Neural-network predictions for materials that may not exist (not simulated directly).

At the ML-r²SCAN+rVV10 level, the (120) surface of cupric fluoride (CuF2) (Pnma, #62) (from the bulk band edges) shows an E_vac − E_VBM of 7.51 eV.
At the ML-DFT-r2SCAN level, InWO4 (Immm, #71) (temperature: 300) shows an average lattice thermal conductivity κ_L at 300 K without isotope scattering (Boltzmann transport equation, r2SCAN) of 12.9 W/(m·K).
At the ML model of a dielectric-dependent hybrid + spin-orbit coupling level, the Ba0.5Sr0.5Zr0.75Ti0.25O3/BaHf0.75Sn0.25O3 interface on KTaO3(001) (remark: this method failed a lab check) shows a conduction-band offset (second layer minus the first layer) of 1.62 eV.
At the ML-DFT-r2SCAN level, melt-quenched amorphous Co65Fe20B15 (remark: a learned potential made the glass; the modulus is about 15% above a fully relaxed glass's) shows a Young's modulus E of 169 GPa.
According to ML-DFT-r2SCAN, HfNbMo6 (Amm2, #38) has a Drude plasma frequency of 6.62 eV.
According to ML-DFT-r2SCAN, Al2O3 with a Sn3Pb overlayer (remark: a learned potential made the glass; this method failed a lab check) has an effective work function of 4.25 eV.
At the ML-DFT-HSE06 level, the (110) surface of spinel trihafnium tetranitride (from the bulk band edges) shows an E_vac − E_VBM of 4.24 eV.
At the ML-r²SCAN+rVV10 level, BiAsTe2 (Pnma, #62) (temperature: 300) shows an average lattice thermal conductivity κ_L at 300 K without isotope scattering (Boltzmann transport equation, r2SCAN) of 0.79 W/(m·K).